Machine-learning estimates for possibly hypothetical materials (not first-principles results):

Calculations on the NaBiS₂(101̄4) surface (P3m1, trigonal) with ML-r2SCAN yield an adsorption energy of Cl by r2SCAN of 0.01 eV.